Wherever a method is named below, the value is a machine-learned estimate of what it would give, not a calculation or measurement. Some random noise has been added.

In this work, the interfacial segregation energy (energy at the preferred interface site, taking the semiconductor interior as zero) for a substitutional Bi atom located at the Si(110)/Pd boundary (remark: an idealized interface) at the ML-predicted r2SCAN meta-GGA level is -1.56 eV.
The ML-predicted r2SCAN meta-GGA number for the minimum segregation energy (interface minus semiconductor interior, at the most favourable site) of interstitial H at the junction of EuSi2 and Si(110) (remark: an idealized interface) is -2.23 eV.
For a single Mn interstitial placed at the Nb3Ge-on-Si(100) interface (remark: an idealized interface), the segregation energy (best interface site versus semiconductor bulk, negative values favour pile-up) expected from ML-predicted r2SCAN meta-GGA is about -2.79 eV.
If ML-predicted r2SCAN+rVV10 is used for Rh(001) on quartz-type SiO2(0001) with Mg at 2.9 atoms per nm² trapped beneath the film (remark: this method failed a lab check: a work of adhesion's change between two substrates), the resulting separation energy per unit area (after relaxation, impurity kept on the side that minimizes the energy) is 0.7 J/m^2.
For a system consisting of the Cu(001)/W5Si3(101) interface with B at 11.6 atoms per nm² (remark: this method has passed no lab check, and failed one on pairs that react), the ML-predicted r2SCAN+rVV10 relaxed work of separation is 3.26 J/m^2.
The ML-predicted r2SCAN meta-GGA result for the bulk-to-interface segregation energy of Zn on a host lattice site at the Bi/Si(111) interface (remark: an idealized interface) is -0.8 eV.
The ML-predicted HSE06 hybrid DFT functional places the pairing energy (neutral pair from neutral constituents, positive means attraction) for a Pd(i)-Ti(i) pair in monoclinic gallium oxide at 0.5 eV.
The ML-predicted r2SCAN+rVV10 functional places the work of adhesion (energy per area to part the interface into relaxed surfaces, leaving the impurity where the energy is lower) for CuPd(110)/ZnGa2O4(001) with 5.8 atoms/nm² of H between film and substrate (remark: this method failed a lab check: a work of adhesion's change between two substrates) at about 1.0 J/m^2.
Q: What is the ML-predicted r2SCAN+rVV10 interfacial work of separation (both surfaces relaxed, impurity retained by the one that binds it more strongly) for the In(101)/MoC(10-11) stack with a sheet density of 1.4e15 F atoms per cm² between the layers (remark: this method has passed no lab check, and failed one on pairs that react)? A: about 1.4 J/m^2.
Evaluating the binding energy (positive if they attract) (between neutral defects) for the complex formed by Mn at an interstitial site and vanadium at an interstitial site in diamond-cubic Ge (Fd$\bar{3}$m) with ML-predicted HSE06 hybrid DFT gives about 2.5 eV.
